- tetragonal Sc15BeFe6Au5 in I4/mcm, tetragonal: ML-r²SCAN predicted energy gap 0.00 eV
- CuSe2(101) on a cubic La2O3(110) substrate: ML-r2SCAN+rVV10 (remark: this method failed a lab check) W_sep 0.72 J m-2
- Nb3Fe gate electrode on a-Al2O3: ML-r²SCAN (remark: a learned potential made the glass; this method failed a lab check) EWF 3.85 eV
- ErAu2 contact on AlGaN2(0001): ML-r2SCAN with HSE06 band edges (remark: this method failed a lab check; 4f levels left out) n-type barrier height 1.66 eV
- NbCo2Ga contact on Si(001), with interfacial Sc: ML-r2SCAN with HSE06 band edges (remark: this method failed a lab check) n-type barrier height 0.33 eV
- a-Ge33Sb12Sn55: ML-r2SCAN+rVV10 (remark: a learned potential made the glass) Young's modulus of elasticity 51.1 GPa
- Sr3RuC4 in C2/m, (31-1) surface: ML-r²SCAN work function φ 2.44 eV
- 2L-Nb2PdS6: ML-r2SCAN+rVV10 (remark: this method failed a lab check) work of separation W_sep 0.350 J m-2
- orthorhombic BaNiU2 in Cmmm, orthorhombic: ML-r²SCAN formation energy per atom 0.08 eV atom⁻¹
- hexagonal Al9Cr16B3C24 in P6_3/mmc, hexagonal: ML-r²SCAN Drude plasma frequency 1.65 eV
- SrHfO3/AgNbO3 heterostructure, pseudomorphic on PrScO3(001): an ML model of a dielectric-dependent hybrid + spin-orbit coupling (remark: this method failed a lab check) valence band offset ΔEv (positive if lower in AgNbO3) -1.28 eV
- Ru3Rh gate electrode on a-SiO2: ML-r²SCAN (remark: a learned potential made the glass) ideal work of separation with unrelaxed surfaces 0.79 J m-2
- orthorhombic Mg3Ti6SbPd2Au3 in Cmcm, orthorhombic: ML-r²SCAN predicted energy gap 0.00 eV
- cubic TaBa2O7(1 0 0) surface in Pa-3, cubic: ML-r²SCAN E_surf 0.44 J m-2
- a-As15S46Sb39: ML-r2SCAN+rVV10 (remark: a learned potential made the glass) formation energy -0.11 eV atom⁻¹
- amorphous SiO2/HfO2 with a mixed-oxide dipole layer (75% Ac, 25% Nb): ML-r²SCAN (remark: a learned potential made the glass; this method failed a lab check; the HfO2 is largely crystalline) threshold voltage shift ΔVth -0.502 V
- monoclinic ZnIr2Se5 in C2/m, monoclinic: ML-r2SCAN+rVV10 formation energy per atom -0.41 eV atom⁻¹
- triclinic Ag8Pb4O11 in P1, triclinic, neutral vacant Ag site (VAg), silver chemical potential at its upper limit: ML-r²SCAN formation energy 0.54 eV
- crystalline PtW gate electrode on a-HfSiO4: ML-r²SCAN (remark: a learned potential made the glass; this method failed a lab check) EWF 4.85 eV
- monoclinic Cu2ZnSiSe3Tb(0 1 0) surface in Pc, monoclinic: ML-BEEF-vdW, on RPBE's structures ΔE_ads of S* (DFT, BEEF-vdW) -0.70 eV
- Hf3Be on amorphous SiO2: ML-r²SCAN (remark: a learned potential made the glass; this method failed a lab check) EWF 3.69 eV
- 1L-Bi2Te3 on a Ni(111) electrode: ML-r2SCAN+rVV10 with HSE06 band edges (remark: this method failed a lab check) n-type barrier height -0.73 eV
- orthorhombic Zn3Ga4Al3Ge3N13 in C222_1, orthorhombic, Se-on-N substitution (SeN): an ML model of the study of a defect (r2SCAN, against HSE06's band edges) (remark: further charges may be stable) defect formation energy for a midgap Fermi level, minimized over the allowed atomic chemical potentials 2.35 eV
- hexagonal aluminum nitride (AlN) in P6_3mc, hexagonal, Co-on-Al substitution (CoAl): ML-HSE06 (remark: further charges may be stable) ε(0/-) − Ev 2.09 eV
- amorphous SiO2/HfO2 with a mixed-oxide dipole layer (75% P, 25% Eu): ML-r²SCAN (remark: a learned potential made the glass; this method failed a lab check; the HfO2 is largely crystalline) threshold voltage shift ΔVth -0.468 V
- cubic Hf4Ni2N(1 1 0) surface in Fd-3m, cubic: ML-r²SCAN energy of adsorption of COOH (r²SCAN meta-GGA) -3.15 eV
- orthorhombic Pr(SeO4)(OH) in P2_12_12_1, orthorhombic: ML-HSE06+D3 formation energy per atom -1.79 eV atom⁻¹
- HgCd3 in P-1: ML-GGA-PBEsol formation energy per atom -0.02 eV atom⁻¹
- amorphous SiO2–HfO2 dielectric stack whose Ca–Gd–O interlayer contains 3.6×10¹⁴ cations per square centimetre (50% Ca and 50% Gd): ML-r²SCAN (remark: a learned potential made the glass; this method failed a lab check; the HfO2 is largely crystalline) threshold voltage shift ΔVth -0.694 V
- monoclinic Hf4CN3 in C2/m, monoclinic: ML-r²SCAN rigidity modulus 187 GPa
- amorphous Cu86Al14: ML-r²SCAN (remark: a learned potential made the glass) dens. 7.87 g/cm³
- tetragonal Ta11SeS2(2 1 1) surface in P4/mmm, tetragonal: ML-r2SCAN+rVV10 E_surf 1.87 J m-2